Values estimated by a neural network for possibly hypothetical materials

ML-r²SCAN run on monoclinic Sc6SnBiSeS4 [Cm], (100) slab finished: workfunction = 3.63 eV